## Ba3Al11 in Immm
ML-r²SCAN results
shear modulus: 34.8 GPa

## AgCuAl2S4 in P21
ML-r²SCAN results
shear modulus: 27.5 GPa

## Rb4NaAc2CeS8 in I4mm
ML-r²SCAN+rVV10 results
shear modulus: 16.7 GPa

## LaAuBi in P-6m2
ML-r²SCAN+rVV10 results
shear modulus: 27.6 GPa